Machine-learned estimates follow: all values approximate what the named method would give, and none is a calculation or measurement. Some random noise has been added.

The short answer is that the ML-predicted DFT (r2SCAN) bulk-to-interface transfer energy (dopant energy at the best interface site minus that in the semiconductor) for a substitutional phosphorus atom in the interfacial region of Sr5Si3/SiGe(001) (remark: an idealized interface) is -2.14 eV.
Q: What is the ML-predicted r2SCAN+rVV10 relaxed separation energy per unit area for SrF2(111) covered first with boron impurities at 1.3e15 cm⁻² and then with Pt(001) (remark: this method failed a lab check: a work of adhesion's change between two substrates)? A: 0.7 J m-2.
ML-predicted hybrid DFT (HSE06) binding energy (positive if they attract) (between neutral defects) for a Se–Sb defect pair ($\mathrm{Se_{Ge}}$–$\mathrm{Sb_{Ge}}$) in zinc-blende Si$_{0.5}$Ge$_{0.5}$ (alloy with ordered site occupancy): 0.6 eV.
The ML-predicted hybrid DFT (HSE06) value of the binding energy (positive if they attract) (between neutral defects) for phosphorus substituting for oxygen paired with an interstitial cobalt atom (P_{O}–Co_{i}) in rhombohedral perovskite AlLaO3 is 3.89 eV.
Our ML-predicted hybrid DFT (HSE06) estimate of the incremental interstitial binding energy for an interstitial oxygen atom held at the Mg4V cluster in diamond cubic Si (Fd-3m) (remark: all defects neutral) is 4.01 eV.
For a single vanadium adatom immediately neighbouring substitutional chlorine on the Se site in 1L WSe2, ML-predicted hybrid DFT (HSE06) gives the neutral-pair binding energy as 2.9 eV.
The binding energy (positive if they attract) (between neutral defects) for the lithium–oxygen complex (LiSi–OGe) in zincblende SiGe (long-range-ordered alloy), according to ML-predicted hybrid DFT (HSE06), is 2.7 eV.
For the E_b for neutral defects (positive = bound) for a silver dopant on a germanium site neighboring an antimony dopant on an oxygen site in rutile germanium(IV) oxide, the ML-predicted hybrid DFT (HSE06) value is 3.8 eV.
In ML-predicted DFT (r2SCAN), the relaxed work of separation associated with Au(111) on Ta-terminated Ta2N(0001) with carbon at 5.2 atoms per nm² where the two meet (remark: not checked against measurements) is 2.16 J m-2.
The relaxed adhesion energy (work per area to split the interface, minimized over which surface keeps the impurity) for the Hf(0001)/LiCl(001) boundary decorated with 4.7e14 nitrogen atoms per square centimetre (remark: not checked against measurements), according to ML-predicted DFT (r2SCAN), is about 0.4 J m-2.
